# Values estimated by a neural network for materials that may not exist (not simulated directly)

Pt2RhTe6 (space group P-31m) was studied in ML-r²SCAN, where its elastic stiffness constant C13 equals 33 GPa. Cu2As2O7 (space group C2/m) was studied in ML-r²SCAN, where its effective mass of the hole polaron equals 8.8 m_e.